# Output of a DFT surrogate for possibly hypothetical materials (not first-principles results)

When MoWCrO6 (space group P-31c) is calculated with ML-r2SCAN+U, the electron effective mass is 1.89 m_e.
We ran ML-r2SCAN+U on Ni2OF5 (space group P1) and found that its electron effective mass is 12.2 m_e.
When copper aluminate (space group P4_32_12) is calculated with ML-r2SCAN+U, the electron effective mass is 16.8 m_e.
When ZrHgO3 (space group I4/mcm) is calculated with ML-r2SCAN meta-GGA, the electron effective mass is 0.31 m_e.
When SnTlLiI4 (space group R-3) is calculated with ML-r2SCAN+rVV10, the electron effective mass is 0.56 m_e.
When C14H18N4O2 (space group P-1) is calculated with ML-r2SCAN+rVV10, the electron effective mass is 4.8 m_e.
We ran ML-r2SCAN+U on Cr3GaMn2O8 (space group P-1) and found that its electron effective mass is 1.66 m_e.
We ran ML-HSE06 + spin-orbit coupling on NaAg3Sn2Hg2Te8 (space group Pmn21) and found that its electron effective mass is 0.097 m_e.
When lithium hexafluoroantimonate (space group R-3) is calculated with ML-r2SCAN meta-GGA, the electron effective mass is 0.91 m_e.
When RbCrRuO6 (space group P312) is calculated with ML-r2SCAN meta-GGA, the electron effective mass is 6.1 m_e.
We ran ML-r2SCAN+rVV10 on LaGeP2 (space group P2_1) and found that its electron effective mass is 0.44 m_e.
We ran ML-r2SCAN+rVV10 on Hg2Ca3Se5 (space group I-4m2) and found that its electron effective mass is 0.200 m_e.
We ran ML-r2SCAN+rVV10 on Zr9RbH3Se3S17 (space group P6_3/mmc) and found that its electron effective mass is 1.28 m_e.
We ran ML-r2SCAN+rVV10 on U7Sc7Rb7H2S36 (space group Cc) and found that its electron effective mass is 18.2 m_e.
When LiGeF5 (space group Imm2) is calculated with ML-r2SCAN meta-GGA, the electron effective mass is 0.77 m_e.
When CsAlTiO4 (space group Imm2) is calculated with ML-r2SCAN meta-GGA, the electron effective mass is 10.5 m_e.